{"compound": "TaGa9Sb2O18F6", "space_group": "P-31c", "method": "ML-DFT (r2SCAN)", "mh [m₀]": 6.3}
{"compound": "Ca7 Ge1 Li7 Lu7 Mg21 N29", "space_group": "P-1, No. 2", "method": "ML-DFT (r2SCAN)", "mh [m₀]": 3.19}
{"compound": "Br4 Ca8 P3 Sb1", "space_group": "R-3m, No. 166", "method": "ML-r2SCAN+rVV10", "mh [m₀]": 1.46}
{"compound": "Fr2CoCl4", "space_group": "Pnma", "method": "ML-r2SCAN+U+rVV10", "mh [m₀]": 13.0}
{"compound": "C3H3AgN2O3S", "space_group": "P21/c", "method": "ML-r2SCAN+rVV10, averaged at 300 K", "mean hole effective mass mh* [m₀]": 5.7}
{"compound": "C2H6BiBr9SeS", "space_group": "P-1", "method": "ML-r2SCAN+rVV10", "mh [m₀]": 4.1}
{"compound": "Cs1 K1 Sb2 Sn2", "space_group": "P3m1, No. 156", "method": "ML-r2SCAN+rVV10", "mh [m₀]": 0.300}
{"compound": "Ga2 Ra1 S4", "space_group": "P2_1/c, No. 14", "method": "ML-DFT (r2SCAN)", "mh [m₀]": 2.35}
{"compound": "Br1 Cl3 Gd8 I4 O8", "space_group": "P4mm, No. 99", "method": "ML-r2SCAN+rVV10", "mh [m₀]": 1.21}
{"compound": "Bi2 K2 S6 Ti1", "space_group": "C2/c, No. 15", "method": "ML-r2SCAN+rVV10", "mh [m₀]": 0.66}
{"compound": "Tl2Sr(SeO4)2·6H2O", "space_group": "P2_1/c, No. 14", "method": "ML-DFT (r2SCAN)", "mh [m₀]": 5.6}
{"compound": "Cs3Y3ZrS8", "space_group": "R-3m", "method": "ML-r2SCAN+rVV10", "mh [m₀]": 0.95}
{"compound": "As6 O11 Sr2", "space_group": "P1, No. 1", "method": "ML-DFT (r2SCAN)", "mh [m₀]": 4.1}
{"compound": "O3 S1 Zn1", "space_group": "Pbca, No. 61", "method": "ML-DFT (r2SCAN)", "mh [m₀]": 3.6}
{"compound": "Be1 Se1 Te1 Zn1", "space_group": "R3m, No. 160", "method": "ML-r2SCAN+rVV10", "mh [m₀]": 0.43}
{"compound": "CuAs2Xe2F16", "space_group": "P21/c", "method": "ML-r2SCAN+rVV10", "mh [m₀]": 34}
{"compound": "Cs1 Rb2 S4 Sb1", "space_group": "I-42m, No. 121", "method": "ML-r2SCAN+rVV10", "mh [m₀]": 3.24}
{"compound": "Cl48 Cu14 K2 Pt1 Re7", "space_group": "I-4, No. 82", "method": "ML-r2SCAN+rVV10", "mh [m₀]": 14.1}
{"compound": "Ag1 Ba1 Ge1 Li1 S4", "space_group": "I-4, No. 82", "method": "ML-DFT (r2SCAN)", "mh [m₀]": 0.80}
{"compound": "Ag3NbS4", "space_group": "Pmn21", "method": "ML-r2SCAN+rVV10", "mh [m₀]": 1.22}
{"compound": "H2 K2 N2 Ni1", "space_group": "C2/m, No. 12", "method": "an ML model of a calculation of effective masses (r2SCAN on HSE06's structure, without spin-orbit coupling)", "mean hole effective mass mh* [m₀]": 3.8}
{"compound": "RaSnAs2", "space_group": "P21/c", "method": "ML-r2SCAN+rVV10", "mh [m₀]": 0.61}
{"compound": "Br13 Eu1 I3 Pb5 Rb4", "space_group": "C2/c, No. 15", "method": "ML-r2SCAN+rVV10", "mh [m₀]": 31.5}
{"compound": "As1 Br6 Cu1 K2", "space_group": "Fm-3m, No. 225", "method": "ML-r2SCAN+rVV10", "mh [m₀]": 0.35}
{"compound": "Cl3 Cs2 F1 H2", "space_group": "Fmm2, No. 42", "method": "ML-r2SCAN+rVV10", "mh [m₀]": 3.5}
{"compound": "BiCr2TaO8", "space_group": "Cmmm", "method": "ML-r2SCAN+U", "mh [m₀]": 3.7}
{"compound": "Bi4 I2 O8 Sc1 Sm1", "space_group": "P-1, No. 2", "method": "ML-DFT (r2SCAN)", "mh [m₀]": 1.02}
{"compound": "Cs8Sc8Te9Se3S4", "space_group": "Cc", "method": "ML-r2SCAN+rVV10", "mh [m₀]": 1.18}
{"compound": "Ca3 Hg1 I2 K2 O12", "space_group": "P2_1/c, No. 14", "method": "ML-DFT (r2SCAN)", "mh [m₀]": 7.1}
{"compound": "Sr6Bi6Te2S9O4", "space_group": "C2/m", "method": "ML-r2SCAN+rVV10", "mh [m₀]": 0.44}
{"compound": "Ga1 Nb1 O6 Sr2", "space_group": "P2_1/m, No. 11", "method": "ML-DFT (r2SCAN)", "mh [m₀]": 2.05}
{"compound": "Fr4LaTlP2Se2Cl11", "space_group": "Pmm2", "method": "ML-r2SCAN+rVV10", "mh [m₀]": 1.40}